Machine-learning estimates, not calculations

With ML-HSE06, we obtain for the first-neighbour pair formed by an interstitial Ga atom and Zr on the Ga sublattice in wurtzite GaN (P63mc) a pair binding energy (Zr_Ga(+1) + Ga_i(+1) + e⁻ → Zr_Ga–Ga_i(+1)) of 0.38 eV.

Calculations on a Be_Cd substitution next to a Na atom occupying a Cd site in sphalerite-type CdTe with surrogate HSE06 yield a binding energy (positive if they attract) (between neutral defects) of 0.13 eV.

With estimated HSE06, we obtain for interstitial hydrogen paired with an extra, interstitial manganese atom in diamond cubic Si (Fd-3m) a binding energy associated with H_i(0) + Mn_i(+1) → H_i–Mn_i(+1) of 1.93 eV.

With ML-HSE06, we obtain for Ti at a Zr site beside a Se atom occupying an O site in monoclinic ZrO2 an energy lowering upon pairing, Se_O(+4) + Ti_Zr(0) → Se_O–Ti_Zr(+4) of 0.99 eV.

With estimated HSE06, we obtain for a Ca_C substitution beside C replacing a Si atom in 4H-SiC (P63mc) a pair binding energy (C_Si(0) + Ca_C(-1) → C_Si–Ca_C(-1)) of 2.42 eV.

With estimated HSE06, we obtain for the F_O-N_O pair in fluorite CeO2 a binding energy (positive if they attract) (F_O(+1) + N_O(+4) → F_O–N_O(+5)) of -0.34 eV.

With ML-predicted HSE06, we obtain for Zr on the Al site beside an As_O substitution in α-Al2O3 a binding energy of the complex formed via As_O(-1) + Zr_Al(0) → As_O–Zr_Al(-1) of 0.58 eV.

Calculations on the first-neighbour pair formed by K at an interstitial site and Sr substituting for In in bixbyite In2O3 (Ia-3) with ML-HSE06 yield a stabilization energy of the pair in Sr_In(0) + K_i(+1) → Sr_In–K_i(+1) of 0.29 eV.